{"compound": "Y₃ZnAg₃Sn₂S₁₁", "space_group": "P1̄, #2", "method": "ML-r2SCAN meta-GGA", "direction-averaged coefficient of linear thermal expansion (CLTE) at 300 K [×10⁻⁶ K⁻¹]": 11}
{"compound": "Ca₂HfFe₂SiF₁₄", "space_group": "P2/c, #13", "method": "ML-r²SCAN+U", "remark": "without LO-TO splitting", "ω_max(Γ) [1/cm]": 722}
{"compound": "Ca₂CeMoO₆", "space_group": "Pca2₁, #29", "method": "ML-r²SCAN+U", "predicted bandgap energy [eV]": 0.9}
{"compound": "gallium phosphide–In₀.₆₈₇₅Ga₀.₃₁₂₅As₀.₃₁₂₅P₀.₆₈₇₅ heterointerface on a (001) GaAs substrate", "method": "ML-HSE06+SOC", "remark": "this method failed a lab check", "ΔEv (GaP relative to In₀.₆₈₇₅Ga₀.₃₁₂₅As₀.₃₁₂₅P₀.₆₈₇₅) [eV]": -0.1}
{"compound": "Ga₀.₅In₀.₅As–Ga₀.₁₂₅In₀.₈₇₅P heterointerface on a (001) GaAs₀.₁₈₇₅P₀.₈₁₂₅ substrate", "method": "ML-HSE06+SOC", "remark": "this method failed a lab check", "ΔEv (In₀.₅Ga₀.₅As relative to In₀.₈₇₅Ga₀.₁₂₅P) [eV]": 0.5}
{"compound": "Sc₂SeBr₂", "space_group": "R3̄m, #166", "method": "ML-rev-vdW-DF2", "heat of formation [eV/atom]": -1.7}
{"compound": "KNb₀.₇₅Ta₀.₂₅O₃–Pb₀.₅Sr₀.₅HfO₃ heterointerface on a (001) LaLu₀.₇₅Y₀.₂₅O₃ substrate", "method": "an ML model of a dielectric-dependent hybrid+SOC", "remark": "this method failed a lab check", "ΔEc (Sr₀.₅Pb₀.₅HfO₃ relative to KTa₀.₂₅Nb₀.₇₅O₃) [eV]": 2.0}
{"compound": "Hf3Ti5C4", "space_group": "R3m", "system": "(11-23) surface", "method": "ML-RPBE", "CO adsorption energy using the revised PBE functional of Hammer, Hansen and Nørskov [eV]": -3.2}